Surrogate-model predictions

crystal; space group; case; theory; result
4H-silicon carbide; -; complex formed by vanadium at an interstitial site and a chlorine atom occupying a silicon lattice site; ML-estimated HSE06; E_bind for Fermi level at the valence band maximum (positive = bound) -2.22 eV
HfO2; Pca21; In_Hf-O_i pair; surrogate HSE06; neutral binding energy 0.65 eV
hexagonal GaN; -; single W atom replacing Ga immediately neighbouring a vacancy on the Ga sublattice; estimated HSE06; binding energy (positive if they attract) (Fermi level at the valence band's top) 0.07 eV